# Predictions of a model fitted to DFT for possibly hypothetical materials

| Compound | Symmetry | System | Theory | Remark | Result |
|---|---|---|---|---|---|
| orthorhombic Ti<sub>2</sub>Ni<sub>2</sub>GaGe<sub>3</sub> | Amm2 | - | ML-DFT (PBEsol) | - | formation energy from the elements -0.52 eV/atom |
| tetragonal FRu₂As₂ | I4/mmm | (103) surface plane | ML-r2SCAN meta-GGA | - | surface energy σ 0.82 J/m² |
| rhombohedral Bi (elemental bismuth) | R-3m | dilute solid solution of tin | ML-r2SCAN+rVV10 | - | heat of solution ΔH<sub>sol</sub> from the pure element 0.24 eV |
| BL HfNCl | - | - | ML-r2SCAN+rVV10 | this method failed a lab check | W<sub>sep</sub> 0.251 J/m² |
| VPd<sub>2</sub>/Ga<sub>2</sub>AsSb(110) Schottky contact | - | - | ML-r2SCAN meta-GGA | - | interface energy E<sub>int</sub> 0.03 J/m² |
| tetragonal TiSn<sub>2</sub>O<sub>4</sub> | P4<sub>2</sub>/mbc | Si atom occupying a Ti lattice site (Si<sub>Ti</sub>) | ML-r2SCAN with HSE06 band edges | further charges may be stable | acceptor ionization energy (0/-1) 1.80 eV |
| orthorhombic BaCa<sub>7</sub>Ti<sub>16</sub>O<sub>40</sub> | Fmm2 | vacancy-mediated O self-diffusion, ion charge: -2, path: the easiest | ML-r2SCAN on a learned potential's paths | - | migration barrier E<sub>m</sub> 0.76 eV |
| rhombohedral RbYSe<sub>2</sub> | R-3m | - | ML-GW (G0W0 from r2SCAN) | - | predicted band gap 3.64 eV |
| amorphous Sr–Si–O–N (23.5 at.% Sr, 20 at.% Si, 42.4 at.% O and 14.1 at.% N) | - | - | ML-r2SCAN meta-GGA | a learned potential made the glass | predicted band gap including tail states 2.88 eV |
| tetragonal Ti<sub>2</sub>Co<sub>2</sub>Zn | P4/mbm | - | ML-r2SCAN meta-GGA | - | plasma frequency ω<sub>p</sub> 2.81 eV |
| VSb2 on Ge(001) | - | - | ML-r2SCAN with HSE06 band edges | this method failed a lab check | n-SBH 0.64 eV |
| Tl3V5O14 | P31m | - | ML-r2SCAN and HSE06 | - | static dielectric constant 23.9 |